Machine-learning estimates for possibly hypothetical materials (not calculations).

Compound; Symmetry; Functional; Magnitude of the hydrostatic piezoelectric coefficient dh [pC/N]
HfNbSi2O7; C2, no. 5; ML-r2SCAN+U and HSE06; 1.07
Na3Ta(O2)4; I-42m, no. 121; ML-r²SCAN; 0.00
tristrontium silicate; R3m, no. 160; ML-r²SCAN; 2.48
HfSrSi2O7; C2; ML-r2SCAN+U and HSE06; 1.14
Ba(YO)2(PO4)2; Fdd2; ML-r2SCAN+U and HSE06; 1.70
Zn3BeTe4; I-42m, no. 121; ML-r²SCAN; 0.00
Na2WO3(SeO3); P2_13, no. 198; ML-r²SCAN; 0.11
Na2MoO3(PoO3); P2_13, no. 198; ML-r²SCAN; 0.32
NbSeF9; R3, no. 146; ML-r2SCAN+rVV10 and r2SCAN; 4.75
AgCuAl2Te4; I-42m, no. 121; ML-r2SCAN+rVV10 and r2SCAN; 0.00
Zn3CoIn8O16; P-4m2, no. 115; ML-r2SCAN+U and HSE06; 0.02
BaAg2HfO4; I222; ML-r2SCAN+rVV10 and r2SCAN; 0.00
BiGaO2S; P4mm, no. 99; ML-r²SCAN; 10.86
AgBO2; I-42d; ML-r²SCAN; 0.00
CuLaCrWO6; Pc, no. 7; ML-r2SCAN+U and HSE06; 1.57
ScInCO; P6_3mc, no. 186; ML-r²SCAN; 4.70
MgBe2Te3; Cc; ML-r²SCAN; 0.23
BiNb3(PO4)6; R3, no. 146; ML-r²SCAN; 1.04
LiGaGe; F-43m, no. 216; ML-r²SCAN; 0.00
Nb3P6Se2S32; P1, no. 1; ML-r2SCAN+rVV10 and HSE06; 1.68
Li2AlAsS4; I-4, no. 82; ML-r²SCAN; 0.18
CaMn2SnO6; Amm2, no. 38; ML-r²SCAN; 2.65
GeSb2Se4; R3m, no. 160; ML-r2SCAN+rVV10 and r2SCAN; 14.29
BaSrMgAsN; Cmc2_1, no. 36; ML-r2SCAN+rVV10 and r2SCAN; 3.99
CuC6N2H4TeCl; Ima2, no. 46; ML-r2SCAN+rVV10 and r2SCAN; 7.09
Mg4Te3Se; Pmm2; ML-r2SCAN+rVV10 and r2SCAN; 0.11
B2NP; P-4m2; ML-r²SCAN; 0.00
Ca4AmO(BO3)3; Cm, no. 8; ML-r²SCAN; 3.87
ZnAsP; P213; ML-r²SCAN; 0.01
Mg4Tl2AsPN8; P1; ML-r²SCAN; 2.22
Na2SnO3(TeO3); P213; ML-r²SCAN; 0.11
ZrAl3Ag3Se8; I-42d, no. 122; ML-r2SCAN+rVV10 and r2SCAN; 0.00